# Output of a DFT surrogate for possibly hypothetical materials

With ML-r²SCAN, we obtain for La2CuSnS5 (lanthanum copper tin sulfide) in P-1, No. 2 a single-crystal elastic constant C44 of 27.4 GPa. With ML-r²SCAN, we obtain for BaTiAl2Zn4Ni5 in P4/mmm, No. 123 an interband ε2 at 3 eV of 11.6.